This document contains no calculations or measurements, only machine-learned estimates of what each named method would give. Some random noise has been added.

At the ML-estimated HSE06 level, the neutral-pair binding energy for one Ru atom in place of a host Si atom and substitutional Ca on the Si site on neighbouring sites in SiGe, ordered as zinc blende (the real alloy is random) is 0.5 eV.
Estimated film-substrate work of separation (including relaxation, with the impurity remaining on the surface where it is more stable) for an interface holding 10.1 Cl atoms per square nanometre between Ag(111) and Hf-ended aluminium diboride-type HfB2(0001) (remark: this method has passed no lab check, and failed one on pairs that react) (ML-estimated r2SCAN+rVV10): 0.43 J/m².
ML-estimated HSE06 | the 1NN complex of a single Zn interstitial with the Zr_Si substitutional defect in SiGe, ordered as zinc blende (the real alloy is random) | neutral-pair binding energy (positive when the pair is more stable than its separate neutral parts) | 2.90 eV
Entry for a layer of Ca(001) on a substrate of aluminium diboride-type ScB2(10-11) with 2.4e14 atoms/cm² of B sandwiched between them (remark: not checked against measurements): ML-estimated r2SCAN relaxed separation work = 1.60 J/m2.
The value we adopt for the ML-estimated HSE06 binding energy of one Al atom in an interstitial position adjacent to a single Co atom replacing Ga in Ga2O3 (C2/m) (remark: all defects neutral) is 0.9 eV.
